Surrogate-model predictions

Calculations on P4/mmm CuAu(101) on Fdd2 Ba3P4(100) with estimated r²SCAN+rVV10 (remark: this method failed a lab check: work of separation) yield a work of separation of 1.4 J/m².

With estimated r²SCAN+rVV10, we obtain for a K(111) [Im-3m]/Ag2ZnSiS4(010) [Pc] junction (remark: this method failed a lab check: work of separation) a work of separation of 0.8 J/m².

Calculations on a Be(0001) [P6_3/mmc]/Pd7Se2(001) [P2_1/c] junction with estimated r²SCAN+rVV10 yield a work of separation of 3.1 J/m².

With estimated r²SCAN+rVV10, we obtain for a BaF2(110) [Fm-3m]/CdZnTe2(112) [P-4m2] [zincblende (110)] junction a work of separation of 0.6 J/m².

With estimated r²SCAN+rVV10, we obtain for a Fe3Si(100) [Fm-3m]/CsCl(100) [Pm-3m] junction (remark: this method failed a lab check: work of separation) a work of separation of 0.7 J/m².

Calculations on R-3c LaAlO3(10-14) on P3121 Te(10-10) with estimated r²SCAN+rVV10 yield a work of separation of 0.4 J/m².

With estimated r²SCAN+rVV10, we obtain for Pm-3m FeRh(110) on P4/mmm TiAlN2(001) [rock salt (100)] a work of separation of 2.9 J/m².

Calculations on an AlN(0001)A [P6_3mc]/SrMnO3(110) [Pm-3m] junction with estimated r²SCAN+rVV10 yield a work of separation of 3.3 J/m².

Calculations on a V3B4(001) [Immm]/Ag(100) [Fm-3m] junction with estimated r²SCAN+rVV10 yield a work of separation of 3.6 J/m².

Calculations on a CuAl2(101) [I4/mcm]/NbIr(110) [P4/mmm] junction with estimated r²SCAN+rVV10 yield a work of separation of 4 J/m².

Calculations on a PtSe2(0001) [P-3m1]/IrF3(0001) [R-3c] junction with estimated r²SCAN+rVV10 (remark: this method failed a lab check: work of separation) yield a work of separation of 0.9 J/m².

With estimated r²SCAN+rVV10, we obtain for a NiMnSb(111) [F-43m]/ZrMo2(111) [Fd-3m] junction a work of separation of 4 J/m².

Calculations on a Nb3Au(100) [Pm-3n]/Pd4Se(001) [P-42_1c] junction with estimated r²SCAN+rVV10 yield a work of separation of 4.9 J/m².

Calculations on a Hf(10-11) [P6_3/mmc]/Co2Al9(101) [P2_1/c] junction with estimated r²SCAN+rVV10 yield a work of separation of 3.6 J/m².

Calculations on a PdTe(0001) [P6_3/mmc]/TaTe2(20-1) [C2/m] junction with estimated r²SCAN+rVV10 yield a work of separation of 1 J/m².

Calculations on a Th(111) [Fm-3m]/Au(100) [Fm-3m] junction with estimated r²SCAN+rVV10 yield a work of separation of 3.4 J/m².

Calculations on Im-3m Fe(111) on P213 CoSi(111) with estimated r²SCAN+rVV10 yield a work of separation of 3.7 J/m².

Calculations on a Pd(100) [Fm-3m]/BaNb4O6(100) [P4/mmm] junction with estimated r²SCAN+rVV10 yield a work of separation of 3.5 J/m².

Calculations on a Mo2B(211) [I4/mcm]/KDyS2(10-14) [R-3m] junction with estimated r²SCAN+rVV10 (remark: this method failed a lab check: work of separation) yield a work of separation of 1.4 J/m².

With estimated r²SCAN+rVV10, we obtain for P6322 Ni3N(11-21) on Im-3m Fe(110) a work of separation of 4.2 J/m².

Calculations on a SrTl(111) [Pm-3m]/AlGa3N4(010) [Cm] [wurtzite (11-20)] junction with estimated r²SCAN+rVV10 (remark: this method failed a lab check: work of separation) yield a work of separation of 1.3 J/m².

With estimated r²SCAN+rVV10, we obtain for an YbPd(110) [Pm-3m]/Cu(100) [Fm-3m] junction a work of separation of 2.6 J/m².

With estimated r²SCAN+rVV10, we obtain for a Lu(10-10) [P6_3/mmc]/Nb(100) [Im-3m] junction a work of separation of 3.3 J/m².

Calculations on a Ti3AlN(100) [Pm-3m]/NdGa2(10-12) [P6/mmm] junction with estimated r²SCAN+rVV10 yield a work of separation of 2.7 J/m².